Surrogate-model predictions for known or invented materials (not calculations):

| formula | method | remark | formation energy [eV per atom] |
|---|---|---|---|
| amorphous Ge0.37S0.35As0.23Ga0.05 | ML-r2SCAN+D3 | a learned potential made the glass | -0.12 |
| amorphous Sb86Sc14 oxide | ML-r²SCAN | a learned potential made the glass | -1.97 |
| amorphous Al66Mg34 oxynitride with 40% N | ML-r²SCAN | a learned potential made the glass | -2.21 |
| amorphous As76Mg16Ti8 oxide | ML-r²SCAN | a learned potential made the glass | -2.09 |
| amorphous As0.78Ge0.13Sb0.09 | ML-r2SCAN+D3 | a learned potential made the glass | 0.00 |
| amorphous silicon tantalum yttrium oxynitride (Si0.56Ta0.38Y0.06O1.598N0.375) | ML-r²SCAN | a learned potential made the glass | -2.55 |
| amorphous As56Mg44 oxynitride with 39% N | ML-r²SCAN | a learned potential made the glass | -1.68 |
| amorphous Al67Se33 oxide | ML-r²SCAN | a learned potential made the glass | -2.58 |